Approximate values: calculated results with some random noise added.

The approximate dielectric-dependent hybrid with spin–orbit coupling result for the hole barrier from the first layer into the second of the SrZrO<sub>3</sub>/PbHfO<sub>3</sub> heterojunction on SrSnO<sub>3</sub>(001) is about -1.36 eV.
Approximate dielectric-dependent hybrid with spin–orbit coupling predicts the hole barrier from the first layer into the second for KTaO3/PbHf0.5Sn0.5O3 on BiInO3(001) to be about -0.58 eV.
Evaluating the hole barrier from the first layer into the second for the InAs/Al<sub>x</sub>Ga<sub>1−x</sub>Sb (x = 0.75) heterojunction on InAs(110) with approximate HSE06 with spin–orbit coupling gives -0.29 eV.
Our approximate HSE06 with spin–orbit coupling estimate of the hole barrier from the first layer into the second for the Zn<sub>x</sub>Mg<sub>1−x</sub>S (x = 0.25)/Zn<sub>0.9375</sub>Cd<sub>0.0625</sub>S<sub>0.4375</sub>Se<sub>0.5625</sub> heterojunction on Zn<sub>0.25</sub>Mg<sub>0.75</sub>S(001) is about -1.16 eV.
In the case of the In<sub>0.4375</sub>Al<sub>0.5625</sub>As<sub>0.9375</sub>P<sub>0.0625</sub>/InAs<sub>1−x</sub>P<sub>x</sub> (x = 0.5625) heterojunction on InP(001), the hole barrier from the first layer into the second from approximate HSE06 with spin–orbit coupling is about -0.1 eV.
Based on approximate dielectric-dependent hybrid with spin–orbit coupling, the hole barrier from the first layer into the second for the SrSnO<sub>3</sub>/LaScO<sub>3</sub> heterojunction on LaInO<sub>3</sub>(001) is estimated at about -0.56 eV.
For La0.5Y0.5Al0.5Sc0.5O3/SrGeO3 on SrTiO3(001), the hole barrier from the first layer into the second expected from approximate dielectric-dependent hybrid with spin–orbit coupling is about -0.2 eV.
